compound  space group  case  functional  electron effective mass [mₑ]
C10H16N6S  P-1, triclinic  -  ML-r²SCAN+rVV10  6.0
Ba2SnO4  Pna21  -  ML-r2SCAN meta-GGA  0.44
Ca4 Cu1 F22 Rb3 Sc3  P1, triclinic  -  ML-r2SCAN meta-GGA  35
Cu1 P2 Pd1 S6  C2, monoclinic  -  ML-r²SCAN+rVV10  2.62
CdZn2F6  Cmme  -  ML-r2SCAN meta-GGA  0.45
Ga1 Nb1 O6 Sr2  C2/m, monoclinic  -  ML-r2SCAN meta-GGA  1.65
C14H10F2O4S2  P-1, triclinic  -  ML-r²SCAN+rVV10  5.4
Ca1 Ge1 I6 K2  R3, rhombohedral  -  ML-r²SCAN+rVV10  1.06
Al1 H6 Li2 Na1  P-3m1, trigonal  -  ML-r2SCAN meta-GGA  0.46
Ag1 H7 N3 Si5  P2_1/c, monoclinic  -  ML-r²SCAN+rVV10  1.12
Gd12Al12O35  C2  -  ML-r2SCAN meta-GGA  9.1
MgBePdF6  P-31c  -  ML-r2SCAN meta-GGA  41
CdNi7C32O32  R3  carriers: both  ML-HSE06 with spin-orbit coupling where it matters, over all directions  11.7
LaCo4Bi3Ir4O24  P21/c  -  ML-r²SCAN+U  2.25
H16C27IO12F11  P-1  -  ML-r²SCAN+rVV10  10.5
Ag1 In1 S4 Zn2  I-42m, tetragonal  -  ML-r2SCAN meta-GGA  0.185